Properties predicted by machine learning:

| compound | space group | case | functional | remark | result |
|---|---|---|---|---|---|
| RbF(100)/Ba2SnO4(001) | - | - | ML-r²SCAN+rVV10 with HSE06 band edges | - | valence band offset of RbF with respect to Ba2SnO4 -3.26 eV |
| FePt(001) contact on FeSi(100) | - | - | ML-r²SCAN+rVV10 with HSE06 band edges | this method failed a lab check | electron Schottky barrier 0.81 eV |
| BaHf(PO4)2 | No. 12 | Nb_Hf defect | ML-r²SCAN with HSE06 band edges | further charges may be stable | (0/+) CTL above the VBM 3.66 eV |
| Ba8MnFeSe8 | No. 4 | - | ML-r2SCAN | - | modulus of rigidity (G) 18.4 GPa |
| MoSb3(VO4)6 | No. 146 | - | ML-r²SCAN+U | - | effective mass of holes 12.1 m0 |
| gold | No. 194 | Sn as a dilute alloying solute | ML-r2SCAN | - | heat of solution ΔH_sol from the pure element 0.08 eV |
| amorphous Ga0.09Ge0.11S0.8 | - | - | ML-r²SCAN+D3 | a learned potential made the glass | form. energy -0.17 eV/atom |
| amorphous Y0.43La0.31Nb0.26O1.76 | - | - | ML-r²SCAN with HSE06's shift | a learned potential made the glass; this method failed a lab check | estimated band gap energy by the Tauc method 4.64 eV |
| CeAgVO5 | No. 15 | - | ML-r²SCAN+rVV10 | - | bulk elastic modulus 79 GPa |
| AcCuSe2 | P21/c | at 300 K | ML-r2SCAN | - | isotopically pure lattice thermal conductivity 0.98 W/(m·K) |
| ZnAl2O4(001) (spinel structure) covered by Ta(110) | - | - | ML-r²SCAN+rVV10 with HSE06 band edges | - | electron Schottky barrier 1.91 eV |
| RhTe2 contact to ML SnSe2 | - | - | ML-r²SCAN+rVV10 with HSE06 band edges | this method failed a lab check | electron Schottky barrier 0.17 eV |
| Co2FeAl(110) contact on ThO2(110) | - | - | ML-r²SCAN+rVV10 with HSE06 band edges | this method failed a lab check | electron Schottky barrier 2.49 eV |
| Mo3Ge on Cd2SeTe(001) | - | - | ML-r²SCAN with HSE06 band edges | this method failed a lab check | electron Schottky barrier 0.08 eV |
| In0.0625Al0.9375P/In0.0625Al0.375Ga0.5625As0.1875P0.8125 on AlP(001) | - | - | ML-HSE06+SOC | this method failed a lab check | valence band offset of In0.0625Al0.9375P with respect to In0.0625Al0.375Ga0.5625As0.1875P0.8125 -0.49 eV |
| PbTiO3/SrSn0.5Ti0.5O3 on SrTiO3(001) | - | - | an ML model of a dielectric-dependent hybrid+SOC | this method failed a lab check | valence band offset of PbTiO3 with respect to SrSn0.5Ti0.5O3 1.56 eV |
| Ti solute in Ni at 400 K | - | - | ML-r2SCAN | - | Gibbs energy of GB segregation -0.44 eV |
| titanium | No. 194 | Sn as a dilute alloying solute | ML-r2SCAN | - | heat of solution ΔH_sol from the pure element -1.10 eV |
| Sr2OSe | P4/nmm | Eu on Sr's site | ML-r²SCAN with HSE06 band edges | further charges may be stable | (0/+) CTL above the VBM 1.71 eV |
| Pb3Ta deposited on a-Al2O3 | - | - | ML-r2SCAN | a learned potential made the glass; this method failed a lab check | gate electrode EWF 4.17 eV |
| Zr2S | No. 194 | (10-12) face | ML-r²SCAN+rVV10 | - | work function φ 3.68 eV |
| Al5S8 | No. 216 | - | ML-r2SCAN | - | bulk elastic modulus 73 GPa |
| TiAl-terminated Ti3AlC(111) (antiperovskite structure) covered by Bi(0001) | - | - | ML-r²SCAN+rVV10 | this method failed a lab check | separation work 1.57 J m⁻² |
| Co3Ni3Ge2 | Pm-3m | - | ML-r2SCAN | - | formation enthalpy -0.09 eV/atom |
| Zr15Zn4Au2N12 | R-3m | - | ML-r2SCAN | - | average linear thermal expansion coefficient at 300 K 8.5 ppm/°C |
| LaCuAs2 | No. 42 | - | ML-r²SCAN+rVV10 | - | bulk elastic modulus 87 GPa |
| ReMnB4 | No. 59 | (110) face | ML-r2SCAN | - | γ_surf 3.02 J m⁻² |
| RbNaF2 | No. 129 | - | ML-r2SCAN | - | electron effective mass m* 0.52 m0 |
| Li3P(0001)/tetragonal BaTiO3(210) | - | - | ML-r²SCAN+rVV10 with HSE06 band edges | - | valence band offset of Li3P with respect to BaTiO3 2.56 eV |
| BaTiN2 | No. 227 | - | ML-r²SCAN, quasi-harmonic to first order | - | α_V/3 at 300 K (r2SCAN) 5.2 ppm/°C |
| AuAl2(111) contact to ML ZrS3 | - | - | ML-r²SCAN+rVV10 | - | unrelaxed work of adhesion 1.83 J m⁻² |
| C12H9BrCl3NO | No. 2 | - | ML-r²SCAN+rVV10 | - | bulk elastic modulus 12.4 GPa |